Surrogate-model predictions

| compound | theory | remark | result |
|---|---|---|---|
| MgTe(11-20)/SrH$_{2}$(100) interface | surrogate r2SCAN+rVV10 | - | ideal work of separation (W$_{sep}$) 0.67 J/m^2 |
| Ni(111)/Ba$_{3}$TiS$_{5}$(001) interface | surrogate r2SCAN+rVV10 | this method failed a lab check: work of separation | ideal work of separation (W$_{sep}$) 1.25 J/m^2 |
| Ta$_{5}$N$_{6}$(0001)/TaS$_{2}$(0001) interface | surrogate r2SCAN+rVV10 | - | ideal work of separation (W$_{sep}$) 2.77 J/m^2 |
| P6/mmm TiB2(0001) on R3m MoS2(0001) | surrogate r2SCAN+rVV10 | this method failed a lab check: work of separation | ideal work of separation (W$_{sep}$) 3.25 J/m^2 |
| Ce(001) on YB6(111) (calcium hexaboride structure) | surrogate r2SCAN+rVV10 | this method has passed no lab check, and failed one on pairs that react | separation work 2.36 J/m^2 |
| HfC(100)/Te$_{2}$SO$_{7}$(010) interface | surrogate r2SCAN+rVV10 | this method failed a lab check: work of separation | ideal work of separation (W$_{sep}$) 0.67 J/m^2 |
| YSi(010)/Mo$_{2}$C(101) interface | surrogate r2SCAN+rVV10 | - | ideal work of separation (W$_{sep}$) 2.58 J/m^2 |
| Pt(100)/NbRu(101) interface | surrogate r2SCAN+rVV10 | - | ideal work of separation (W$_{sep}$) 5.47 J/m^2 |
| hexagonal ZnS(0001)B/ZrSe$_{2}$(0001) interface | surrogate r2SCAN+rVV10 | - | ideal work of separation (W$_{sep}$) 0.23 J/m^2 |
| Ni(001) on SiO2(100) (rutile structure) | surrogate r2SCAN+rVV10 | this method failed a lab check: a work of adhesion's change between two substrates | separation work 0.75 J/m^2 |
| ScPt$_{3}$(111)/trigonal SiO$_{2}$(10-10) interface | surrogate r2SCAN+rVV10 | this method failed a lab check: work of separation | ideal work of separation (W$_{sep}$) 2.84 J/m^2 |
| Fm-3m HfN(100) on Pm-3m TbHg(110) | surrogate r2SCAN+rVV10 | - | ideal work of separation (W$_{sep}$) 2.13 J/m^2 |